# Surrogate-model predictions for materials that may not exist (not first-principles results)

We ran ML-HSE06 on glassy MgSiAlTaOxNy (Mg:Si:Al:Ta = 55:28:11:6, O:N = 60:40) (remark: a learned potential made the glass) and found that its predicted bandgap energy with band tails included is 3.79 eV.